Surrogate-model predictions

Na(100) on Ru<sub>5</sub>Si<sub>3</sub>(010) / estimated r²SCAN+rVV10 / work of separation: 1.6 J/m²
Ta<sub>2</sub>B(001) on Nb<sub>3</sub>Au(100) / estimated r²SCAN+rVV10 / work of separation: 4.8 J/m²
Immm Li2PdO2(001) on P42/mbc SeO2(100) / estimated r²SCAN+rVV10 / work of separation: 0.6 J/m²
Na(100) on NbSb<sub>2</sub>(20-1) / estimated r²SCAN+rVV10 / work of separation: 1.1 J/m²
P63/mmc Mg(10-10) on P4/nmm CaHBr(001) / estimated r²SCAN+rVV10 (remark: this method failed a lab check: work of separation) / work of separation: 0.2 J/m²
HoMg(100) on Tm(10-10) / estimated r²SCAN+rVV10 / work of separation: 2.1 J/m²
RbDyO<sub>2</sub>(0001) on CaSO<sub>4</sub>(100) / estimated r²SCAN+rVV10 / work of separation: 0.3 J/m²
TiIr<sub>3</sub>(110) on Be(0001) / estimated r²SCAN+rVV10 / work of separation: 5 J/m²
Ga(010) on TiO2(110) (brookite structure) / estimated r²SCAN+rVV10 (remark: this method failed a lab check: a work of adhesion's change between two substrates) / work of separation: 0.7 J/m²
Ta<sub>2</sub>Se(001) on Xe(100) / estimated r²SCAN+rVV10 (remark: this method failed a lab check: work of separation) / work of separation: 0.2 J/m²
V<sub>5</sub>Si<sub>3</sub>(100) on NbP(001) / estimated r²SCAN+rVV10 / work of separation: 5.8 J/m²
Pm-3m YPd3(111) on Cmcm CrB(021) / estimated r²SCAN+rVV10 / work of separation: 4.3 J/m²
Pm-3m ScPd3(100) on P-3m1 MgAl2C2(0001) / estimated r²SCAN+rVV10 (remark: this method failed a lab check: work of separation) / work of separation: 2.8 J/m²
Cu(110) on HoTl(100) / estimated r²SCAN+rVV10 / work of separation: 3.3 J/m²
Ga(010) on Y2SiO5(001) (X2 oxyorthosilicate structure) / estimated r²SCAN+rVV10 (remark: this method failed a lab check: a work of adhesion's change between two substrates) / work of separation: 0.9 J/m²
Tc(0001) on MoSi<sub>2</sub>(001) / estimated r²SCAN+rVV10 / work of separation: 4.4 J/m²
I-42d SiO2(001) on R-3m BaSiF6(10-10) / estimated r²SCAN+rVV10 / work of separation: 1.3 J/m²
Fm-3m HfO2(110) on Immm CsS(010) / estimated r²SCAN+rVV10 / work of separation: 0.6 J/m²
Co<sub>2</sub>AlSi<sub>2</sub>(0001) on PtSi(011) / estimated r²SCAN+rVV10 / work of separation: 2.6 J/m²
Fm-3m K2Pt(110) on Pnma GdAlO3(001) / estimated r²SCAN+rVV10 / work of separation: 0.9 J/m²
TaB<sub>2</sub>(0001) on YbHg(110) / estimated r²SCAN+rVV10 / work of separation: 3 J/m²
CrB(111) on Mo<sub>2</sub>N(100) / estimated r²SCAN+rVV10 / work of separation: 3.9 J/m²
PrSF(001) on RbTbS<sub>2</sub>(10-11) / estimated r²SCAN+rVV10 / work of separation: 0.4 J/m²
ZrSe<sub>3</sub>(001) on NdAlO<sub>3</sub>(10-14) / estimated r²SCAN+rVV10 / work of separation: 0.5 J/m²
YSi(001) on MgMoO<sub>4</sub>(110) / estimated r²SCAN+rVV10 (remark: this method failed a lab check: work of separation) / work of separation: 0.9 J/m²
Co<sub>2</sub>AlSi<sub>2</sub>(0001) on hexagonal Si<sub>3</sub>N<sub>4</sub>(0001) / estimated r²SCAN+rVV10 (remark: this method failed a lab check: work of separation) / work of separation: 3.2 J/m²
Fe<sub>3</sub>Al<sub>2</sub>Si<sub>4</sub>(010) on IrF<sub>3</sub>(10-14) / estimated r²SCAN+rVV10 (remark: this method failed a lab check: work of separation) / work of separation: 4.3 J/m²
Na<sub>3</sub>P(0001) on InF<sub>3</sub>(0001) / estimated r²SCAN+rVV10 / work of separation: 2 J/m²
KErTe<sub>2</sub>(0001) on AlP(111)B / estimated r²SCAN+rVV10 / work of separation: 0.3 J/m²
ZrTe<sub>3</sub>(001) on YGa<sub>2</sub>(10-11) / estimated r²SCAN+rVV10 / work of separation: 1 J/m²
cubic NbN(100) on NiF<sub>2</sub>(100) / estimated r²SCAN+rVV10 (remark: this method failed a lab check: work of separation) / work of separation: 1.3 J/m²
Os(0001) on ZrSi(210) (FeB structure) / estimated r²SCAN+rVV10 (remark: this method has passed no lab check, and failed one on pairs that react) / work of separation: 3.9 J/m²